Properties predicted by machine learning (not calculations)

ML-r2SCAN run on tetragonal Pt4Mn in No. 87 finished: transport spin polarization = 12 %